According to ML-r2SCAN, V and Pt on each other's sites in V₁₂PtSi₃ (space group Pmmm, No. 47) (charge: 0) has a ΔE for site exchange of a nearby atom pair of 0.25 eV.